| compound | symmetry | system | method | remark | (0/−) thermodynamic transition level above the valence band edge [eV] |
|---|---|---|---|---|---|
| calcium metasilicate | P1̄ | Li_Ca center | ML-DD-RSH-CAM | further charges may be stable | 2.72 |
| ordered Mg₀.₂₅Cd₀.₇₅Te | P4̄3m | Co_Mg center | ML-r2SCAN+rVV10 with HSE06 band edges | further charges may be stable | 1.73 |
| C₂O₂S₂Sr | R3c | S_O center | ML-r2SCAN with HSE06 band edges | further charges may be stable | 3.79 |
| AsGaRh₂S₆ | P2₁/m | I_S center | ML-DD-RSH-CAM | further charges may be stable | 1.37 |
| Cu₆NbSe₈Ta | F4̄3m | Hᵢ center | ML-r2SCAN with HSE06 band edges | further charges may be stable | 1.46 |
| KNa₂O₁₅Si₆Y | Imma | N_O center | ML-DFT-HSE06 | further charges may be stable | 2.82 |
| yttrium fluoride | P3̄c1 | Mg_Y center | ML-r2SCAN with HSE06 band edges | further charges may be stable | 2.41 |
| potassium orthostannate | P1̄ | Li_Sn center | ML-r2SCAN with HSE06 band edges | further charges may be stable | 2.46 |
| GaAl2P3 | Cc | P vacancy | ML-r2SCAN with HSE06 band edges | further charges may be stable | 1.52 |
| C₁₀H₁₄B₂SrI₄V₂O₄ | P1̄ | Vac_H center | ML-DD-RSH-CAM | further charges may be stable | 3.31 |
| TmMoO4F | C2/m | N on O's site | ML-r2SCAN with HSE06 band edges | further charges may be stable; 4f levels left out | 2.50 |
| CaN₄Ta₂ | R3̄m | Ta_N center | ML-r2SCAN with HSE06 band edges | further charges may be stable | 1.74 |
| zirconia | P2₁/c | Pt_O center | ML-DFT-HSE06 | further charges may be stable | 3.64 |
| ordered GeTe₀.₅S₀.₅ | R3m | N_Te center | ML-DD-RSH-CAM | further charges may be stable | 0.01 |
| Al₃₁AuO₄₈ | R3 | Au_Al center | ML-DFT-HSE06 | further charges may be stable | 1.99 |
| Ga5P3Se3 | Pmm2 | O on Se's site | ML-DFT-HSE06 | further charges may be stable | 1.52 |